# Predictions of a model fitted to DFT for possibly hypothetical materials

| Formula | Space group | System | Theory | Change in total magnetic moment [μ_B] |
|---|---|---|---|---|
| LaRh3Si2 | Imma | neutral La vacancy (V_La), La-rich | ML-DFT (r2SCAN) | 0.00 |
| Zr2Ca3N4 | P-3m1 | neutral Zr vacancy (V_Zr), Zr-rich | ML-DFT (r2SCAN) | -0.01 |